Estimated by a model fitted to DFT

tetragonal Nb3Si2(110) on a B3 BeTe(110) substrate / ML-predicted r2SCAN+rVV10 (remark: this method failed a lab check: work of separation) / work of interfacial separation: 2 J/m2
P21/c Pd7Se2(001) on I-4 ZnGa2Se4(100) / ML-predicted r2SCAN+rVV10 (remark: this method failed a lab check: work of separation) / work of interfacial separation: 1.2 J/m2
body-centered cubic Li(110) on a CsCl-type ErMg(100) substrate / ML-predicted r2SCAN+rVV10 / work of interfacial separation: 1.4 J/m2
hexagonal Be(0001) on a cubic ZrN(100) substrate / ML-predicted r2SCAN+rVV10 / work of interfacial separation: 2.2 J/m2